According to ML-r2SCAN+rVV10, (Al2O3)0.754(ZrO2)0.211(HfO2)0.035 glass (remark: a learned potential made the glass) has a density of 3.71 g/cm³. According to ML-r2SCAN+rVV10, Ag11Ge12Te46S31 glass (remark: a learned potential made the glass) has a density of 5.07 g/cm³. According to ML-r2SCAN+rVV10, amorphous Al44S56 (remark: a learned potential made the glass) has a density of 2.65 g/cm³. At the ML-r2SCAN+rVV10 level, 40.7HfO2·39.5WO3·19.8La2O3 glass (remark: a learned potential made the glass) shows a density of 7.12 g/cm³. At the ML-DFT-r2SCAN level, non-crystalline Fe50Al25Si25 (at.%) (remark: a learned potential made the glass) shows a density of 5.54 g/cm³. According to ML-r2SCAN+rVV10, amorphous Al35Hf33Mg25Sr7 oxide (remark: a learned potential made the glass) has a density of 5.76 g/cm³. At the ML-r2SCAN+rVV10 level, 67Bi2O3·18Ta2O5·15Na2O glass (remark: a learned potential made the glass) shows a density of 8.00 g/cm³. At the ML-r2SCAN+rVV10 level, 50.4P2O5·49.6HfO2 glass (remark: a learned potential made the glass) shows a density of 4.23 g/cm³. According to ML-r2SCAN+rVV10, B26Te6Se68 glass (remark: a learned potential made the glass) has a density of 3.88 g/cm³. According to ML-r2SCAN+rVV10, amorphous Mg58Al42 oxide (remark: a learned potential made the glass) has a density of 3.01 g/cm³. At the ML-DFT-r2SCAN level, non-crystalline Fe70Ni9B21 (remark: a learned potential made the glass) shows a density of 7.44 g/cm³. According to ML-r2SCAN+rVV10, 68.2SiO2·20.1SrO·6.1B2O3·5.6Al2O3 glass (remark: a learned potential made the glass) has a density of 2.74 g/cm³. According to ML-r2SCAN+rVV10, amorphous Zn50S30Si20 oxide (remark: a learned potential made the glass) has a density of 3.71 g/cm³. According to ML-DFT-r2SCAN, non-crystalline Fe84Zr11Ni5 (remark: a learned potential made the glass) has a density of 7.59 g/cm³. At the ML-r2SCAN+rVV10 level, amorphous Si90Li6Ti4 oxide (remark: a learned potential made the glass) shows a density of 2.26 g/cm³. According to ML-DFT-r2SCAN, non-crystalline Fe71Si16B13 (remark: a learned potential made the glass) has a density of 6.91 g/cm³. According to ML-r2SCAN+rVV10, 65.1BaO·20.5Y2O3·14.5SrO glass (remark: a learned potential made the glass) has a density of 5.20 g/cm³. According to ML-r2SCAN+rVV10, amorphous B56Si28Y16 oxide (remark: a learned potential made the glass) has a density of 2.70 g/cm³. At the ML-r2SCAN+rVV10 level, 48.1Al2O3·51.9ZrO2 glass (remark: a learned potential made the glass) shows a density of 4.13 g/cm³. At the ML-r2SCAN+rVV10 level, 25.2La2O3·30.8TeO2·29.4TiO2·14.7Nb2O5 glass (remark: a learned potential made the glass) shows a density of 5.33 g/cm³. At the ML-r2SCAN+rVV10 level, 29.9La2O3·42.9ZrO2·19.5TiO2·7.8SiO2 glass (remark: a learned potential made the glass) shows a density of 5.52 g/cm³. At the ML-r2SCAN+rVV10 level, In18Ir7Ge26S49 glass (remark: a learned potential made the glass) shows a density of 4.55 g/cm³. According to ML-r2SCAN+rVV10, amorphous Al39Fe25Ti19Si17 oxide (remark: a learned potential made the glass) has a density of 3.54 g/cm³. At the ML-r2SCAN+rVV10 level, amorphous Ta66P34 oxide (remark: a learned potential made the glass) shows a density of 5.71 g/cm³.